Surrogate-model predictions

2H-Se2W, Hf on the W site neighboring S on the Se site / ML-DFT-HSE06 / E_b ((Hf_W-S_Se)^- formed from Hf_W^- + S_Se^0, > 0 is attractive) 0.17 eV
zinc-blende SeZn, C on the Zn site neighboring a vacant Zn site / surrogate DFT-HSE06 / E_b ((C_Zn-Va_Zn)^0 formed from C_Zn^2+ + Va_Zn^2-, > 0 is attractive) 1.85 eV
CaF2 in Fm-3m, Si on the F site neighboring a vacant F site / ML-DFT-HSE06 / E_b ((Si_F-Va_F)^6+ formed from Si_F^5+ + Va_F^+, > 0 is attractive) -1.35 eV
monoclinic HfO2 in P21/c, Be on the Hf site neighboring Co in an interstitial position / ML-estimated DFT-HSE06 / E_b ((Be_Hf-Co_i)^2- formed from Be_Hf^2- + Co_i^0, > 0 is attractive) 1.2 eV
baddeleyite (O2Zr), Cu on the Zr site neighboring Y on the Zr site / surrogate DFT-HSE06 / E_b ((Cu_Zr-Y_Zr)^4- formed from Cu_Zr^3- + Y_Zr^-, > 0 is attractive) -0.33 eV
Ge-I, F in an interstitial position neighboring N in an interstitial position / surrogate DFT-HSE06 / E_b (neutral defects, > 0 is attractive) 1.59 eV
cubic diamond (C), substitutional O impurity neighboring vanadium in an interstitial position / ML-DFT-HSE06 / E_b ((O_C-vanadium_i)^0 formed from O_C^0 + vanadium_i^0, > 0 is attractive) 5.27 eV
ordered Hf0.5Zr0.5O2 in Pc, As on the Zr site neighboring P on the Zr site, atomically ordered alloy / ML-estimated DFT-HSE06 / E_b ((As_Zr-P_Zr)^0 formed from As_Zr^- + P_Zr^+, > 0 is attractive) 0.76 eV
β-Ga2O3 in C2/m, vacancy of Ga next to a vacancy of Ga / estimated DFT-HSE06 / E_b ((Va_Ga-Va_Ga)^3- formed from Va_Ga^2- + Va_Ga^-, > 0 is attractive) 0.19 eV
CuAu-I ordered In0.5Ga0.5As in P-4m2, S on the As site neighboring Sc on the In site, atomically ordered alloy / surrogate DFT-HSE06 / E_b (neutral defects, > 0 is attractive) 0.1 eV
cubic AsB in F-43m, Zn on the B site neighboring K in an interstitial position / surrogate DFT-HSE06 / E_b ((Zn_B-K_i)^0 formed from Zn_B^- + K_i^+, > 0 is attractive) 0.74 eV
hexagonal BN, F on the N site neighboring Y on the B site / estimated DFT-HSE06 / E_b ((F_N-Y_B)^+ formed from F_N^+ + Y_B^0, > 0 is attractive) 2.81 eV
zinc-blende ZnS in F-43m, B on Zn's site next to Ga on Zn's site / estimated DFT-HSE06 / E_b (Fermi level at the valence band maximum, > 0 is attractive) -0.25 eV
diamond cubic Si in Fd-3m, substitutional N impurity neighboring a substitutional Pd impurity / estimated DFT-HSE06 / E_b ((N_Si-Pd_Si)^0 formed from N_Si^0 + Pd_Si^0, > 0 is attractive) 1.55 eV
2H-MoS2 in P63/mmc, N in an interstitial position neighboring Na in an interstitial position / surrogate DFT-HSE06 / E_b (neutral defects, > 0 is attractive) 1.43 eV
zinc-blende AlAs in F-43m, Li on the Al site neighboring Re on the Al site / surrogate DFT-HSE06 / E_b ((Li_Al-Re_Al)^0 formed from Li_Al^- + Re_Al^+, > 0 is attractive) 1.16 eV
zinc-blende Si0.5Ge0.5, N on the Ge site neighboring O on the Si site, atomically ordered alloy / surrogate DFT-HSE06 / E_b (neutral defects, > 0 is attractive) 1.84 eV
zinc-blende AsGa, Cl on the As site neighboring Mg on the Ga site / ML-predicted DFT-HSE06 / E_b ((Cl_As-Mg_Ga)^- formed from Cl_As^0 + Mg_Ga^-, > 0 is attractive) 0.76 eV
bixbyite In2O3 in Ia-3, Sn on the In site neighboring Y on the In site / surrogate DFT-HSE06 / E_b ((Sn_In-Y_In)^+ formed from Sn_In^+ + Y_In^0, > 0 is attractive) 0.02 eV
4H-CSi, Bi on the C site neighboring N on the C site / ML-predicted DFT-HSE06 / E_b (Fermi level at the conduction band minimum, > 0 is attractive) 0.81 eV
α-SnO in P4/nmm, Al on Sn's site next to Mg on Sn's site / ML-DFT-HSE06 / E_b (Fermi level in the middle of the gap, > 0 is attractive) 0.28 eV
theta-Al2O3 in C2/m, Mo on the Al site neighboring Zr on the Al site / ML-predicted DFT-HSE06 / E_b (neutral defects, > 0 is attractive) 0.87 eV
cubic O3Sc2, Ge on the Sc site neighboring N on the O site / estimated DFT-HSE06 / E_b ((Ge_Sc-N_O)^0 formed from Ge_Sc^+ + N_O^-, > 0 is attractive) 1.13 eV
rutile GeO2 in P42/mnm, Sb on Ge's site next to W on Ge's site / estimated DFT-HSE06 / E_b (neutral defects, > 0 is attractive) 0.14 eV
rutile TiO2 in P42/mnm, Ca on Ti's site next to P on Ti's site / ML-DFT-HSE06 / E_b (neutral defects, > 0 is attractive) 2.96 eV
tetragonal O3SrTi, Li on the Ti site neighboring Sc on the Ti site / surrogate DFT-HSE06 / E_b (Fermi level in the middle of the gap, > 0 is attractive) -0.33 eV
α-quartz O2Si in P3221, Sc on the Si site neighboring interstitial Si / ML-estimated DFT-HSE06 / E_b ((Sc_Si-Si_i)^2- formed from Sc_Si^- + Si_i^-, > 0 is attractive) -0.04 eV
GaInO4Zn in P2/m, Sn on the In site neighboring Ti on the Zn site, atomically ordered alloy / ML-estimated DFT-HSE06 / E_b ((Sn_In-Ti_Zn)^3+ formed from Sn_In^+ + Ti_Zn^2+, > 0 is attractive) -0.57 eV
ceria (CeO2) in Fm-3m, In on Ce's site next to Sc on Ce's site / ML-estimated DFT-HSE06 / E_b ((In_Ce-Sc_Ce)^2- formed from In_Ce^- + Sc_Ce^-, > 0 is attractive) 0.14 eV
wurtzite AlN in P63mc, As on the Al site neighboring K in an interstitial position / ML-DFT-HSE06 / E_b ((As_Al-K_i)^3+ formed from As_Al^2+ + K_i^+, > 0 is attractive) -1.04 eV
wurtzite BeO, Ga on the O site neighboring a vacant O site / ML-estimated DFT-HSE06 / E_b ((Ga_O-Va_O)^0 formed from Ga_O^0 + Va_O^0, > 0 is attractive) 2.62 eV
sinoite (N2OSi2), Zn on the Si site neighboring a vacant N site / ML-predicted DFT-HSE06 / E_b ((Zn_Si-Va_N)^0 formed from Zn_Si^- + Va_N^+, > 0 is attractive) 2.84 eV